Estimated by a model fitted to DFT

Within ML-estimated r2SCAN+rVV10, Sr₃SiO(010) with a Ni(100) overlayer (remark: this method failed a lab check: work of separation) is found to have an ideal work of separation (W_sep) of 1.53 J/m².
Within ML-estimated r2SCAN+rVV10, ZrGe₂(010) with a PtSn₂(111) overlayer is found to have an ideal work of separation (W_sep) of 1.84 J/m².
Pmmn Ag3Sn(001) on P6/mmm VB2(10-12) was studied in ML-estimated r2SCAN+rVV10, where its ideal work of separation (W_sep) equals 2.34 J/m².
Within ML-estimated r2SCAN+rVV10, Gd₃GaO₆(110) with a MgI₂(0001) overlayer is found to have an ideal work of separation (W_sep) of 0.24 J/m².